Estimates from a network trained on simulations for possibly hypothetical materials.

| Crystal | Symmetry | Theory | Remark | Result |
|---|---|---|---|---|
| tetragonal YInWO6(100) slab | No. 102 | ML-DFT (r2SCAN) | - | ionization energy 7.50 eV |
| amorphous Si67Ge19Al9Zr5 oxide | - | ML-r²SCAN with HSE06's shift | a learned potential made the glass; this method failed a lab check | estimated Tauc gap 6.00 eV |
| rhombohedral Y4Zn3Sn(0001) slab | No. 166 | ML-DFT (r2SCAN) | - | surface energy 1.22 J/m² |
| monoclinic LuTl3Ge3Ir2S9 | No. 11 | ML-r²SCAN+rVV10 | - | formation energy -0.74 eV per atom |
| monolayer PdS2 on a NbS2 electrode | - | ML-r²SCAN+rVV10 with HSE06 band edges | this method failed a lab check | electron barrier 1.66 eV |
| trigonal Ag2PbF6 | No. 147 | ML-r²SCAN+U | - | formation energy -1.78 eV per atom |
| orthorhombic HfTi2O(110) slab | No. 65 | ML-DFT (r2SCAN) | - | surface energy 2.31 J/m² |
| In0.875Al0.125As0.6875P0.3125/Al0.25Ga0.75As0.375P0.625 interface grown on GaAs0.9375P0.0625(001) | - | ML-HSE06+SOC | this method failed a lab check | electron barrier from the first layer into the second 0.47 eV |
| orthorhombic NaBaPd(001) slab | No. 62 | ML-DFT (r2SCAN) | - | work function 2.27 eV |
| monoclinic Tl2TiO3 | No. 11 | ML-DFT (r2SCAN) | - | estimated band gap 1.83 eV |
| monolayer MoTe2 on a NbS2 electrode | - | ML-r²SCAN+rVV10 with HSE06 band edges | this method failed a lab check | electron barrier 1.41 eV |
| amorphous Hf31.1Si6.9Zr2.4O17.3N42.3 | - | ML-r²SCAN with HSE06's shift | a learned potential made the glass; this method failed a lab check | estimated Tauc gap 3.09 eV |